A fitted model's guesses for known or invented materials.

When an amorphous SiO2/HfO2 stack with an oxide layer whose cations are 75% calcium and 25% lutetium is calculated with ML-DFT (r2SCAN) (remark: a learned potential made the glass; this method failed a lab check; the HfO2 is largely crystalline), the ΔV_th is -0.74 V.

When ZrPt2Al4Si (space group P4/nmm) is calculated with ML-DFT (r2SCAN), the plasma frequency is 4.4 eV.

When Li and Zn on each other's sites in Li2ZnGeS4 (space group I-42m) (charge: 0) is calculated with ML-DFT (r2SCAN), the close anti-site pair energy is 0.5 eV.

When β-Mg2V2O7(001) with a body-centered tetragonal In(101) overlayer is calculated with ML-r2SCAN+rVV10 (remark: this method failed a lab check), the separation work is 0.4 J/m².

We ran ML-DFT (r2SCAN) on Zr3Sc2Nb3C5Se (space group Cmcm, orthorhombic) and found that its bulk elastic modulus is 176 GPa.

We ran ML-DFT (r2SCAN) on an Al3Sr electrode on HfO2 (remark: a learned potential made the glass; this method failed a lab check) and found that its EWF is 3.3 eV.

When O vacancy migration in Sr2PdO3 (space group Immm, orthorhombic) (ion charge: -2, path: the easiest) is calculated with ML-HSE06 on a learned potential's paths, the diffusion energy barrier is 1.1 eV.

When Fr2Mg3AsP2Se9 (space group P-1) is calculated with ML-r2SCAN+rVV10, the estimated bandgap energy is 1.8 eV.

When the (001) BaMgZnSn2 surface (space group I-4m2, tetragonal) is calculated with ML-DFT (r2SCAN), the WF is 2.3 eV.

We ran ML-DFT (r2SCAN) on ReSeS (space group Pmn21, orthorhombic) and found that its m_h is 1.0 m0.

We ran ML-DFT (r2SCAN) on Ba3Ge4Ta6O26 (space group P-62m, hexagonal) and found that its isotopically pure average lattice thermal conductivity at 300 K (r2SCAN, BTE) is 2.9 W/(m·K).

We ran ML-r2SCAN+rVV10 with HSE06 band edges on cubic Na2S(110)/cubic Ba2MgWO6(100) and found that its valence-band edge of the film above that of the substrate is 1.5 eV.

We ran ML-r2SCAN with HSE06 band edges on a V_Li center in LiSrTa2O6(OH) (space group Ama2, orthorhombic) (defect formation energy minimized over growth conditions) (remark: further charges may be stable) and found that its formation energy (E_F = E_g/2) is 0.6 eV.

We ran ML-r2SCAN+rVV10 on CdBe4S5 (space group P212121, orthorhombic) and found that its estimated bandgap energy is 3.5 eV.

We ran ML-r2SCAN+rVV10 with HSE06 band edges on a Ni_Al center in ordered AlSb0.5As0.5 (space group I-42d, tetragonal) (remark: further charges may be stable) and found that its trap level E_t − E_v (0/−) is 0.6 eV.

When Nb9Zn2Fe4GeRu6 (space group Amm2, orthorhombic) is calculated with ML-DFT (r2SCAN), the formation enthalpy is -0.2 eV per atom.

We ran ML-r2SCAN+rVV10 with HSE06 band edges on rhombohedral AgScO2(0001)/zinc-blende BeTe(110) and found that its valence-band edge of the film above that of the substrate is -0.2 eV.

We ran ML-hybrid DFT (HSE06) on SrNb(PO4)2 (space group C2/m, monoclinic) and found that its clamped-ion dielectric permittivity ε(∞) is 2.9.

We ran ML-DFT (LDA) on a V_Ir⁰ center in NaIr3GaAl2 (space group P4/nmm, tetragonal) (iridium chemical potential at its upper limit) and found that its formation energy is 1.5 eV.

When the (101) C12H16AgClN4O6 surface (space group P-421c, tetragonal) (from the bulk band edges) is calculated with ML-r2SCAN+rVV10, the IP is 5.7 eV.

We ran ML-r2SCAN+rVV10 on bcc Ta(111) with an orthorhombic BaCO3(001) overlayer (remark: this method failed a lab check) and found that its separation work is 1.3 J/m².

When Au3V on amorphous Al2O3 is calculated with ML-DFT (r2SCAN) (remark: a learned potential made the glass; this method failed a lab check), the EWF is 4.6 eV.

When Hf3Ti4SiO16 (space group Cm) is calculated with ML-r2SCAN+rVV10, the formation enthalpy is -3.5 eV per atom.

When Mg on Zn's site in PbHg7Zn8S16 (space group P1) is calculated with ML-hybrid DFT (HSE06) (remark: further charges may be stable), the trap level E_t − E_v (0/−) is 1.8 eV.